Machine-learning estimates, not calculations

monoclinic HfO2 (P21/c), nearest-neighbour configuration of one B atom in place of a host Hf atom and one Sn atom in place of a host Hf atom by estimated HSE06 (remark: shallow levels aren't counted) -> transition level above valence band (+1/0) 0.72 eV
bixbyite In2O3, Ca replacing an In atom paired with a V_In vacancy by ML-HSE06 -> binding energy (positive if they attract) (Fermi level at the conduction band's bottom) -0.97 eV
beta-Si3N4 (P63/m), V_N defect immediately neighbouring a vacancy left by a missing N atom by surrogate HSE06 -> association energy for v_N(0) + v_N(0) → v_N–v_N(0) 1.67 eV
beta-Ga2O3 (C2/m), C on O's site next to Fe on Ga's site by ML-estimated HSE06 -> fixed-charge binding energy (q = 0) 0.02 eV
wurtzite GaN, Cd atom occupying a Ga site paired with a N interstitial by ML-HSE06 (remark: shallow levels aren't counted) -> depth of the +1/0 level below the CBM 2.24 eV
3C-SiC, In atom at an interstitial site [+3] by ML-estimated r2SCAN -> migration barrier 3.26 eV
diamond, Ge on C's site next to Sb on C's site by ML-HSE06 -> binding energy for E_F pinned at the valence band's top -2.75 eV
hafnon (HfSiO4), Be on Hf's site next to Sc on Hf's site by surrogate HSE06 (remark: shallow levels aren't counted) -> transition level above valence band (-1/-2) 1.71 eV